Estimated by a model fitted to DFT

Q: What does ML-predicted HSE06 give for a complex of a single Sn atom replacing Al and a single Cl atom replacing O at nearest-neighbour separation in α-Al2O3?
A: The binding energy evaluated at mid-gap is -0.41 eV.

Task: estimate the ML-estimated HSE06 result for Be on Mo's site next to Sn on Mo's site in 2H-MoS2 (space group P63/mmc).
Answer: binding energy (positive if they attract) (Fermi level at the conduction band's bottom) -1.38 eV

Q: What does ML-estimated HSE06 give for the first-neighbour pair formed by La substituting for Zr and substitutional S on the O site in monoclinic ZrO2?
A: The defect-pair binding energy for La_Zr(-1) + S_O(+2) → La_Zr–S_O(+1) is 0.84 eV.

Task: estimate the ML-estimated HSE06 result for one Li atom in an interstitial position immediately neighbouring one Cu atom in an interstitial position in monoclinic HfO2.
Answer: binding energy at E_F = mid-gap 0.01 eV

Q: What does surrogate HSE06 give for the Li_Ga substitutional defect immediately neighbouring the Nb-on-Ga substitution in wurtzite GaN?
A: The binding energy (positive if they attract) (Li_Ga(-2) + Nb_Ga(+2) → Li_Ga–Nb_Ga(0)) is 2.25 eV.

Task: estimate the estimated HSE06 result for the H_i-Li_i complex in β-Si3N4.
Answer: complex binding energy for total charge 0 1.4 eV

Task: estimate the surrogate HSE06 result for a complex of P at a B site and a H atom at an interstitial site in h-BN (space group P63/mmc).
Answer: binding energy associated with P_B(+2) + H_i(-1) → P_B–H_i(+1) 4.25 eV

Q: What does ML-estimated HSE06 give for In substituting for Ti and P at a site normally held by Ti side by side in rutile TiO2?
A: The binding energy (positive if they attract) (In_Ti(-1) + P_Ti(-1) → In_Ti–P_Ti(-2)) is 0.08 eV.

Task: estimate the estimated HSE06 result for a complex of the Li_In substitutional defect and a vacant O site at nearest-neighbour separation in bixbyite In2O3 (space group Ia-3).
Answer: neutral-state association energy 5.15 eV

Q: What does estimated HSE06 give for a nearest-neighbor pair of a Na interstitial and substitutional Se on the Si sublattice in silicon?
A: The binding energy of the +1 complex is 0.48 eV.

Q: What does ML-estimated HSE06 hybrid DFT give for In on Zn's site next to interstitial vanadium (V, which isn't a vacancy) in wurtzite ZnO (space group P63mc)?
A: The binding energy (positive if they attract) (In_Zn(+1) + vanadium_i(+3) → In_Zn–vanadium_i(+4)) is -1.52 eV.

Task: estimate the ML-HSE06 result for substitutional Be on the Sn site and Na on the Sn sublattice side by side in litharge-type SnO.
Answer: binding energy (positive if they attract) (Be_Sn(0) + Na_Sn(-1) → Be_Sn–Na_Sn(-1)) 0.36 eV

Task: estimate the ML-predicted HSE06 result for a complex of a vacancy on the O site and an extra, interstitial Co atom in β-Ga2O3.
Answer: energy lowering upon pairing, v_O(+2) + Co_i(+2) → v_O–Co_i(+4) -1.26 eV

Q: What does ML-estimated HSE06 give for Ga on S's site next to interstitial O in zinc-blende ZnS?
A: The neutral complex dissociation energy is 1.05 eV.

Q: What does ML-predicted HSE06 give for Be in place of one C atom paired with a K_i interstitial in 4H-SiC?
A: The pair binding energy (Be_C(-1) + K_i(+1) → Be_C–K_i(0)) is 1.18 eV.

Q: What does surrogate HSE06 give for a nearest-neighbor pair of a Zn_Ga substitution and titanium substituting for gallium in CuAu-type InGaAs2 (an ordered alloy)?
A: The Fermi-level-dependent binding energy at the conduction band's bottom is 0.28 eV.